Surrogate-model predictions

Fm-3m Co2MnGa(110) on Pnma CoB(210); ML-estimated r2SCAN+rVV10; W_sep: 4.37 J m-2
Na(110)/Mo-terminated SrMoO₃(001); ML-estimated r2SCAN+rVV10 (remark: this method has passed no lab check, and failed one on pairs that react); W_sep: 0.91 J m-2
TiSe₂(0001) on CrO₂(101); ML-estimated r2SCAN+rVV10; W_sep: 0.62 J m-2
Pm-3m YbIn(110) on Cmce Ga(001); ML-estimated r2SCAN+rVV10; W_sep: 1.83 J m-2
Sb(0001) on TiW(111) [bcc (111)]; ML-estimated r2SCAN+rVV10; W_sep: 3.08 J m-2
NiAs(101̄0) on Ta(100); ML-estimated r2SCAN+rVV10; W_sep: 3.87 J m-2
RbHoS₂(101̄4) on CuFeO₂(011̄2); ML-estimated r2SCAN+rVV10; W_sep: 0.69 J m-2
Mn₂Au(001) on LaPd₃(100); ML-estimated r2SCAN+rVV10; W_sep: 3.41 J m-2
Hf₃Si₂(110) on Hf(0001); ML-estimated r2SCAN+rVV10; W_sep: 4.03 J m-2
tetragonal BaTiO₃(110) on RbF(100); ML-estimated r2SCAN+rVV10; W_sep: 0.4 J m-2
P63/mcm Nb5N6(10-10) on I4/mmm Ca4Sb2O(001); ML-estimated r2SCAN+rVV10 (remark: this method failed a lab check: work of separation); W_sep: 1.85 J m-2
YbIn(110) on Dy(101̄1); ML-estimated r2SCAN+rVV10; W_sep: 1.87 J m-2